| formula | symmetry | method | result |
|---|---|---|---|
| orthorhombic Y2PdPt7RhAu14 | Pmmm | ML-r2SCAN | ρ_calc 17.1 g/cm3 |
| orthorhombic Zr6TiN8 | Imm2 | ML-r2SCAN | ρ_calc 6.47 g/cm3 |
| trigonal Ta3MnBr6Cl | P3m1 | ML-r²SCAN+rVV10 | energy separation to the next conduction band 0.24 eV |
| orthorhombic Zr2IrZn | Pmmm | ML-r2SCAN | daylight transmittance of a 10 nm film 22.7 % |